ML estimates for materials that may not exist (not simulated directly)

amorphous Hf68Al32 oxynitride with 69% N by ML-r2SCAN with HSE06's shift (remark: a learned potential made the glass; this method failed a lab check) → estimated optical band gap E_g from the Tauc plot 3.2 eV